According to ML-DD-r2SCANH with spin-orbit coupling, Ga3Ca6As3Se10S5 (space group P1) has an estimated E_gap of 2.66 eV.

At the ML-r2SCAN level, a (071) slab of Ni11P3 (space group Amm2) shows a surface energy γ of 1.92 J m-2.

At the ML-r2SCAN+rVV10 with HSE06 band edges level, the Ni(001)/K2NiF4-structured Sr2TiO4(001) interface shows a φBn of 0.56 eV.

According to ML-HSE06 with spin–orbit coupling, In0.75Ga0.25As/Al0.625Ga0.375As0.125Sb0.875 on InP(001) (remark: this method failed a lab check) has a conduction band discontinuity ΔEc (positive if higher in Al0.625Ga0.375As0.125Sb0.875) of 1.05 eV.

At the ML-r2SCAN+rVV10 level, a (010) slab of SnGeTe2 (space group P21/c) shows an E_vac − E_VBM of 4.54 eV.

According to ML-r2SCAN+rVV10, single-layer SnSe contacted by Ir(100) has an energy per unit area to separate the interface into unrelaxed slabs of 2.93 J m-2.

At the ML-r2SCAN level, Cr9Y2Rb5Se19 (space group Pmm2) (remark: without LO-TO splitting) shows a maximum zone-center phonon frequency (no LO-TO splitting) of 291 cm^-1.

At the ML-r2SCAN+rVV10 with HSE06 band edges level, monolayer BiOCl on Fe(110) (remark: this method failed a lab check) shows a φBn of -0.40 eV.

According to ML-r2SCAN+rVV10 with HSE06 band edges, B on As's site in Ba2SrAs4 (space group Fdd2) (in the growth that favours it most) (remark: further charges may be stable) has a ΔHf (EF = E_VBM + Eg/2) of 3.11 eV.

At the ML-r2SCAN+rVV10 level, a stack of two FeS monolayers (remark: this method failed a lab check) shows an interfacial work of separation of 0.329 J m-2.

According to ML-r2SCAN+rVV10, Sb0.07Te0.2Se0.73 glass (remark: a learned potential made the glass) has a tensile modulus of 14.9 GPa.

According to ML-r2SCAN, Co2GaInSc2Se8 (space group Pm) has an effective mass of holes of 2.08 m_e.

According to ML-r2SCAN+rVV10, the (U_Rb + Rb_U) defect complex in HfU2Rb2Te6 (space group C2/m) (charge: 0) has a formation energy of a close antisite pair of 1.43 eV.

At the ML-r2SCAN level, H25C19Br9N14 (space group P2/m) (remark: without LO-TO splitting) shows a maximum zone-center phonon frequency (no LO-TO splitting) of 3667 cm^-1.

According to ML-r2SCAN+rVV10 with HSE06 band edges, S on F's site in BaPm2CuF10 (space group C2/m) (remark: further charges may be stable; 4f levels left out) has an acceptor ionization energy (0/-) of 3.38 eV.

At the ML-HSE06 level, GaSc3S6 (space group C2) shows an estimated E_gap of 2.16 eV.

According to ML-r2SCAN, Sn3Be on amorphous ZrO2 (remark: a learned potential made the glass) has a work per unit area to separate the interface without relaxation of 1.34 J m-2.

According to ML-r2SCAN+rVV10, ZnF2(110) (P42/mnm) on top of B6As(01-12) (R-3m) (remark: this method failed a lab check) has a separation work of 1.93 J m-2.

At the ML-r2SCAN level, a (20-1) slab of S2Ir3 (space group C2/c) shows a surface energy γ of 0.91 J m-2.

According to ML-r2SCAN, Nb3YO6 (space group R32) has a static dielectric constant of 13.3.

According to ML-HSE06, SrRuTaO6 (space group P312) has an ε∞ of 4.48.

According to ML-DD-RSH-CAM, the point defect V_F in SnSrF4 (space group P4/nmm) (remark: further charges may be stable) has an acceptor ionization energy (0/-) of 5.23 eV.

According to an ML model of a learned potential, amorphous Si55La45 oxynitride with 8% N has a density (d) of 4.42 g/cc.

According to ML-PBEsol+U, on the structure from r2SCAN+U, YNb3(PO4)6 (space group R3) has an ε∞ of 3.32.